Estimates, from a fitted model

# ML-estimated band gap [electronvolts]; ML-estimated linear expansion coefficient [10⁻⁶/K]; ML-estimated Debye temperature Θ_D [kelvin]
Mg$_{1.07}$Ga$_{1.9206}$Bi$_{0.0194}$O$_{4}$ [#227], 4.94 7.0 609
YC$_{0.8}$O$_{0.2}$I, 1.49 17.4 194
Ba9In9As11P4, 0.71 12.4 220
P$_{0.9}$Sb$_{0.1}$, 0.57 9.6 301
Ag1 In9 Se14, 1.29 10.8 180
Fe8 Se12 Te2 Zn3, 0.46 12.8 224
Pb0.94Ba0.06Se0.95O0.05, 0.38 19.7 168
CaBSBr3, 4.43 22.8 179